Estimated by a model fitted to DFT

I41/amd WB(001) on Cmcm TiSi2(010) by surrogate r2SCAN+rVV10 -> work of separation 4.14 J/m2
barium germanate (001) deposited on Te<sub>2</sub>SO<sub>7</sub>(110) by surrogate r2SCAN+rVV10 -> work of separation 0.79 J/m2